Approximate values from a learned model:

With ML-DFT-r2SCAN, we obtain for hexagonal Sc₃Ir₂CuAl₃ (P6̄2m) a reflectivity at the bottom of the spectral dip of 51.3 %.
Calculations on SrCuTeO5 (C2/c) with ML-DFT-r2SCAN yield an ε_ionic of 8.2.
Calculations on orthorhombic CdAsP (I2₁2₁2₁) with ML-DFT-r2SCAN yield a single-crystal elastic constant C66 of 32.7 GPa.
With ML-r2SCAN+rVV10 shifted to the HSE06 gap, we obtain for triclinic C₁₆H₁₄S₄ (P1̄) a direct absorption onset at α = 1 μm⁻¹ of 2.04 eV.
Calculations on trigonal CsK₂Mg₃Cd₉P₉ (P3̄1c) with ML-r2SCAN+SOC yield an electronic band gap at the r2SCAN+SOC level of 0.80 eV.
With ML-DFT-r2SCAN, we obtain for Sc3PdAu2Al3 (P-62m) an optical dielectric constant (imaginary part, 633 nm) of 21.3.
Calculations on monoclinic CuZn₂InTe₂Se₂ (C2) with ML-r2SCAN+rVV10 shifted to the HSE06 gap yield an ideal PCE at 0.5 μm absorber thickness (direct transitions only) of 30.6 %.
Calculations on monoclinic MgFeAs₄O₁₂ (C2/c) with ML-r2SCAN+U yield a Debye temperature from the mean phonon frequency of 804 K.
With ML-DFT-r2SCAN, we obtain for v_O× in hexagonal MgMn₂Ru₄O₁₁ (P6₃mc) a change in total cell magnetization due to one vacancy of 0.006 Bohr magnetons.
With ML-DFT-r2SCAN, we obtain for rhombohedral TiNi₂GeSb₂As (R3̄m) an interband ε2 at 5 eV of 9.1.
Calculations on monoclinic Fr₂CdSe₂ (C2) with ML-r2SCAN+rVV10 shifted to the HSE06 gap yield an index of refraction for c-polarized light (589 nm) of 2.30.
With ML-DFT-r2SCAN, we obtain for Ni4InS8 (R3m) an energy of the lowest non-ferromagnetic order relative to the ferromagnetic state of -1 meV per magnetic atom.